Machine-learning estimates, not calculations

ML-r2SCAN+rVV10 gives AcH$_2$ (110) [Fm-3m] on AuSn$_4$ (001) [Ccce] an interface separation energy of 1.3 J/m². ML-r2SCAN+rVV10 predicts that HfS$_2$ (0001) [P-3m1] on InSiTe$_3$ (0001) [P-31m] has an interface separation energy of 0.3 J/m². ML-r2SCAN+rVV10 gives MgB$_2$ (10-11) [P6/mmm] on Co (100) [Fm-3m] an interface separation energy of 3.6 J/m². ML-r2SCAN+rVV10 predicts that Fd-3m La2Sn2O7(100) on Fm-3m KBr(100) has an interface separation energy of 0.3 J/m².